CaAl$_4$O$_7$(110) on top of LiC(101) by ML-r2SCAN+rVV10 (remark: this method failed a lab check) → work per unit area to separate the interface into two free surfaces 1.49 J m⁻²